Machine-learning estimates, not calculations

ML-predicted HSE06 run on wurtzite GaN in P6₃mc, Moᵢ diffusion, +4 charge state finished: migration barrier = 1.88 eV
surrogate HSE06 run on InGaZnO₄ in P2/m, S replacing O neighboring Sn replacing In, ordered alloy phase finished: pairing energy (S_O (q = 0) + Sn_In (q = +1) ⇌ (S_O-Sn_In) (q = +1), > 0 is attractive) = -0.12 eV
surrogate HSE06 run on cubic diamond (C), substitutional Si impurity neighboring a substitutional W impurity (remark: shallow levels aren't counted) finished: (0/-1) level relative to the valence band maximum = 4.72 eV
surrogate r2SCAN run on orthorhombic NiSi in Pnma, v_Si-mediated Mg_Si diffusion finished: migration barrier = 1.91 eV
ML-predicted HSE06 run on α-quartz SiO₂, Na replacing Si neighboring Sn replacing Si finished: pairing energy (Na_Si (q = -1) + Sn_Si (q = 0) ⇌ (Na_Si-Sn_Si) (q = -1), > 0 is attractive) = 1.01 eV
ML-estimated HSE06 run on monoclinic HfO₂, Ba replacing Hf neighboring interstitial Mn (remark: shallow levels aren't counted) finished: (+1/0) level's depth below the conduction band minimum = 3.14 eV
estimated HSE06 run on anatase (TiO₂), B replacing Ti neighboring Si replacing Ti finished: pairing energy (Fermi energy at mid-gap, > 0 is attractive) = 0.36 eV
estimated r2SCAN run on ZnSe in F-43m, F migration by the interstitial mechanism, zinc-blende, charge +1 finished: migration barrier = 1.04 eV
ML-estimated HSE06 run on c-Si, interstitial Na neighboring a Si interstitial finished: pairing energy (Fermi energy at the valence band edge, > 0 is attractive) = -0.43 eV
surrogate HSE06 run on Si₂N₂O in Cmc2₁, As replacing Si neighboring an O antisite on the N site finished: pairing energy (As_Si (q = +1) + O_N (q = +1) ⇌ (As_Si-O_N) (q = +2), > 0 is attractive) = -1.21 eV
estimated HSE06 run on cubic Sc₂O₃ in Ia3̄, Y replacing Sc neighboring interstitial F finished: pairing energy (Y_Sc (q = 0) + Fᵢ (q = -1) ⇌ (Y_Sc-Fᵢ) (q = -1), > 0 is attractive) = 0.36 eV
surrogate HSE06 run on hexagonal La2O3 in P-3m1, C on O's site next to Y on La's site finished: pairing energy (C_O (q = 0) + Y_La (q = 0) ⇌ (C_O-Y_La) (q = 0), > 0 is attractive) = 0.38 eV
estimated HSE06 run on rhombohedral LaAlO₃ in R3̄c, Caᵢ diffusion, +2 charge state finished: migration barrier = 1.54 eV
surrogate r2SCAN run on rock-salt TiC in Fm3̄m, v_C-mediated Zr_C diffusion finished: migration barrier = 5.04 eV
ML-HSE06 run on ordered Hf₀.₅Zr₀.₅O₂ in Pc, K replacing Hf neighboring Sr replacing Hf, ordered alloy phase (remark: shallow levels aren't counted) finished: (-1/-3) level relative to the valence band maximum = 1.6 eV
ML-HSE06 run on sapphire (Al₂O₃), Fe replacing Al neighboring Mg replacing Al (remark: shallow levels aren't counted) finished: (+1/0) level's depth below the conduction band minimum = 7.26 eV
surrogate HSE06 run on monoclinic ZrO2 in P21/c, Ga on Zr's site next to In on Zr's site finished: pairing energy (neutral pair from neutral constituents, > 0 is attractive) = 1.36 eV
ML-predicted r2SCAN run on zinc-blende AlAs in F4̄3m, Arᵢ diffusion, neutral finished: migration barrier = 1.08 eV
estimated HSE06 run on wurtzite ZnO in P6₃mc, Sc replacing Zn neighboring Se replacing O finished: pairing energy (Fermi energy at the valence band edge, > 0 is attractive) = -0.52 eV
ML-predicted r2SCAN run on ZnTe in F-43m, As migration by the interstitial mechanism, zinc-blende, charge +1 finished: migration barrier = 0.38 eV
surrogate HSE06 run on beta-Si3N4 in P63/m, Br on N's site next to Ta on Si's site (remark: shallow levels aren't counted) finished: (+1/0) level relative to the valence band maximum = 3.57 eV
estimated HSE06 run on 3C-SiC in F-43m, Cl on C's site next to S on C's site (remark: shallow levels aren't counted) finished: (+5/+4) level relative to the valence band maximum = 0.67 eV
ML-estimated r2SCAN run on wurtzite AlN in P6₃mc, v_N-mediated O_N diffusion, +4 charge state finished: migration barrier = 2.65 eV
estimated HSE06 run on 2H-WS₂, N replacing S neighboring Se replacing S (remark: shallow levels aren't counted) finished: (0/-1) level relative to the valence band maximum = 0.16 eV